The ML-estimated bulk modulus of AlNO4 lies near 35.9 GPa.
Slide 4: ORu3 at a glance
ML-estimated bulk modulus K: 280 GPa
Rb(CoSb3)4 displays an ML-estimated bulk modulus of 80 GPa.
The ML-estimated bulk modulus of Gd2MgNaNb3O12 is on the order of 120 GPa.
entry: BrCrTe | ML-estimated volume modulus | 18.7 GPa
RT ML-estimated bulk modulus of Fe3NPt: 247 gigapascals
Update: EuGdO3 ML-estimated volume modulus is 140 GPa.
> what's the room-temperature ML-estimated polycrystalline bulk modulus of Ir2KO6?
130 GPa
Correction: the ML-estimated bulk modulus B of NiF (nickel(I) fluoride) is 110 GPa.
Reminder to self: ML-estimated bulk modulus of FeNbO3 = 150 GPa.
For Eu3P4Pd7, the room-temperature ML-estimated incompressibility is 100 GPa.